Q: What does ML-r²SCAN give for V2PAl (P63/mmc)?
A: The r2SCAN plasma frequency is 2.24 eV.